{"compound": "orthorhombic Cs3NaInBAs3", "space_group": "#53", "system": "300 K", "method": "ML-r²SCAN+rVV10", "isotopically pure lattice thermal conductivity [W/(m K)]": 0.45}
{"compound": "cubic iron orthosilicate", "space_group": "#227", "system": "300 K", "method": "ML-r²SCAN+U", "isotopically pure lattice thermal conductivity [W/(m K)]": 11.9}
{"compound": "triclinic ZnCd2Ga12Te3As12", "space_group": "#2", "method": "ML-DFT (r2SCAN)", "mean lattice thermal conductivity with one isotope of each element at 300 K by the Boltzmann equation in r2SCAN [W/(m K)]": 7.9}
{"compound": "Ac2MgVO6", "space_group": "R-3", "system": "at 300 K", "method": "ML-r²SCAN+U", "isotopically pure lattice thermal conductivity [W/(m K)]": 2.95}
{"compound": "MgAl2SiN4", "space_group": "P21", "method": "ML-r²SCAN+rVV10", "mean lattice thermal conductivity with one isotope of each element at 300 K by the Boltzmann equation in r2SCAN [W/(m K)]": 102}
{"compound": "monoclinic Nb2V3Ir5O20", "space_group": "#14", "system": "300 K", "method": "ML-DFT (r2SCAN)", "isotopically pure lattice thermal conductivity [W/(m K)]": 12.8}
{"compound": "tetragonal SbInTa2O8", "space_group": "#99", "system": "300 K", "method": "ML-DFT (r2SCAN)", "isotopically pure lattice thermal conductivity [W/(m K)]": 2.32}
{"compound": "FrLaMnSe3", "space_group": "Cmcm", "system": "at 300 K", "method": "ML-r²SCAN+rVV10", "isotopically pure lattice thermal conductivity [W/(m K)]": 1.15}
{"compound": "monoclinic GdZrF7", "space_group": "#14", "system": "300 K", "method": "ML-DFT (r2SCAN)", "isotopically pure lattice thermal conductivity [W/(m K)]": 1.40}
{"compound": "triclinic LuScSeSO", "space_group": "#1", "system": "300 K", "method": "ML-DFT (r2SCAN)", "isotopically pure lattice thermal conductivity [W/(m K)]": 3.8}
{"compound": "triclinic Zr15ReO32", "space_group": "#1", "system": "300 K", "method": "ML-DFT (r2SCAN)", "isotopically pure lattice thermal conductivity [W/(m K)]": 6.7}
{"compound": "monoclinic PbSeS", "space_group": "#14", "method": "ML-r²SCAN+rVV10", "mean lattice thermal conductivity with one isotope of each element at 300 K by the Boltzmann equation in r2SCAN [W/(m K)]": 0.73}
{"compound": "monoclinic K3LiHf2S6", "space_group": "#12", "system": "300 K", "method": "ML-DFT (r2SCAN)", "isotopically pure lattice thermal conductivity [W/(m K)]": 1.92}
{"compound": "monoclinic Cu2P2Se7", "space_group": "#15", "system": "300 K", "method": "ML-DFT (r2SCAN)", "isotopically pure lattice thermal conductivity [W/(m K)]": 0.94}
{"compound": "orthorhombic HgZn2SeS2", "space_group": "#36", "method": "ML-r²SCAN+rVV10", "mean lattice thermal conductivity with one isotope of each element at 300 K by the Boltzmann equation in r2SCAN [W/(m K)]": 1.93}
{"compound": "tetragonal AgInSnS4", "space_group": "#91", "system": "300 K", "method": "ML-r²SCAN+rVV10", "isotopically pure lattice thermal conductivity [W/(m K)]": 1.91}
{"compound": "Ba2SrWO6", "space_group": "R-3", "method": "ML-DFT (r2SCAN)", "mean lattice thermal conductivity with one isotope of each element at 300 K by the Boltzmann equation in r2SCAN [W/(m K)]": 0.98}
{"compound": "Bi3Zn2Ta3O14", "space_group": "R-3m", "system": "at 300 K", "method": "ML-DFT (r2SCAN)", "isotopically pure lattice thermal conductivity [W/(m K)]": 1.43}
{"compound": "monoclinic HgCdSi2As4", "space_group": "#7", "method": "ML-DFT (r2SCAN)", "mean lattice thermal conductivity with one isotope of each element at 300 K by the Boltzmann equation in r2SCAN [W/(m K)]": 2.21}
{"compound": "monoclinic Bi2TeS2", "space_group": "#15", "system": "300 K", "method": "ML-DFT (r2SCAN)", "isotopically pure lattice thermal conductivity [W/(m K)]": 1.01}
{"compound": "orthorhombic DyScGe2Se6", "space_group": "#63", "method": "ML-r²SCAN+rVV10", "mean lattice thermal conductivity with one isotope of each element at 300 K by the Boltzmann equation in r2SCAN [W/(m K)]": 1.93}
{"compound": "orthorhombic Mg6Zn9H20O5", "space_group": "#63", "method": "ML-r²SCAN+rVV10", "mean lattice thermal conductivity with one isotope of each element at 300 K by the Boltzmann equation in r2SCAN [W/(m K)]": 3.8}
{"compound": "HgBeS2", "space_group": "I-42d", "method": "ML-DFT (r2SCAN)", "mean lattice thermal conductivity with one isotope of each element at 300 K by the Boltzmann equation in r2SCAN [W/(m K)]": 1.89}
{"compound": "monoclinic IrSbS", "space_group": "#14", "system": "temperature: 300", "method": "ML-DFT (r2SCAN)", "mean lattice thermal conductivity with one isotope of each element at 300 K by the Boltzmann equation in r2SCAN [W/(m K)]": 24.7}
{"compound": "tetragonal KTc3Se6O2", "space_group": "#107", "system": "300 K", "method": "ML-DFT (r2SCAN)", "isotopically pure lattice thermal conductivity [W/(m K)]": 1.53}
{"compound": "monoclinic Mg2TeSO3", "space_group": "#11", "method": "ML-DFT (r2SCAN)", "mean lattice thermal conductivity with one isotope of each element at 300 K by the Boltzmann equation in r2SCAN [W/(m K)]": 5.7}
{"compound": "monoclinic MgPbNb2O8", "space_group": "#3", "system": "temperature: 300", "method": "ML-DFT (r2SCAN)", "mean lattice thermal conductivity with one isotope of each element at 300 K by the Boltzmann equation in r2SCAN [W/(m K)]": 5.1}
{"compound": "trigonal Ag2InAlO4", "space_group": "#149", "system": "300 K", "method": "ML-DFT (r2SCAN)", "isotopically pure lattice thermal conductivity [W/(m K)]": 13.8}
{"compound": "triclinic Np2O5Cl4", "space_group": "#2", "method": "ML-r²SCAN+rVV10", "mean lattice thermal conductivity with one isotope of each element at 300 K by the Boltzmann equation in r2SCAN [W/(m K)]": 1.55}
{"compound": "monoclinic C12H17PS3", "space_group": "#4", "system": "300 K", "method": "ML-r²SCAN+rVV10", "isotopically pure lattice thermal conductivity [W/(m K)]": 1.15}
{"compound": "orthorhombic Cs3K9Na6As2P51N", "space_group": "#44", "system": "temperature: 300", "method": "ML-DFT (r2SCAN)", "mean lattice thermal conductivity with one isotope of each element at 300 K by the Boltzmann equation in r2SCAN [W/(m K)]": 0.34}
{"compound": "orthorhombic lithium strontium orthosilicate", "space_group": "#40", "method": "ML-DFT (r2SCAN)", "mean lattice thermal conductivity with one isotope of each element at 300 K by the Boltzmann equation in r2SCAN [W/(m K)]": 3.8}